Surrogate-model predictions

## silicon, single Mn interstitial adjacent to Bi occupying one Si site
ML-estimated HSE06 results
remark: shallow levels aren't counted
energy of the +2/+1 transition above the valence band top: 0.63 eV

## SiC (F-43m), vacancy-mediated Cr diffusion, 3C, on Si's site, paired with a vacancy of Si, charge 0
estimated HSE06 results
rate-limiting migration barrier: 5.84 eV

## beta-Ga2O3 (C2/m), 1NN complex of the N interstitial with the Mg-on-Ga substitution
estimated HSE06 results
remark: shallow levels aren't counted
+1/0 level relative to the VBM: 1.88 eV

## monoclinic ZrO2, As on the Zr site next to Sb substituting for Zr
ML-HSE06 results
remark: shallow levels aren't counted
-2/-4 thermodynamic level (from VBM): 4.73 eV

## α-quartz SiO2, nearest-neighbor pair of a Na atom at an interstitial site and an As atom occupying an O site
surrogate HSE06 results
remark: shallow levels aren't counted
ε(+1/0) measured down from the conduction band edge: 4.94 eV

## zinc-blende GaAs (F-43m), Be_Ga-Te_As complex
ML-estimated HSE06 results
binding energy (positive if they attract) (between neutral defects): 1.83 eV

## zinc-blende ZnSe, substitutional indium on the zinc sublattice next to a V_Zn vacancy
ML-estimated HSE06 results
binding energy for E_F pinned at the valence band's top: 0.25 eV

## monoclinic HfO2 (P21/c), one Ta atom in place of a host Hf atom and a single Br atom replacing O on neighbouring sites
estimated HSE06 results
remark: shallow levels aren't counted
thermodynamic +1/0 level above the valence band: 4.64 eV